Estimates for ideal, clean interfaces

hexagonal MgB2 (10-11) on top of orthorhombic Y3Ge4 (001)
functional: ML-estimated r²SCAN+rVV10
work of separation: 1.8 J/m²

tetragonal WSi2 (001) on top of cubic NbO (100)
functional: ML-estimated r²SCAN+rVV10
work of separation: 3.7 J/m²

Fm-3m TaC(100) on Fd-3m LiGa(111)
functional: ML-estimated r²SCAN+rVV10
work of separation: 1.3 J/m²

Fm-3m HfC(100) on I4/mcm V5Si3(100)
functional: ML-estimated r²SCAN+rVV10
work of separation: 4.9 J/m²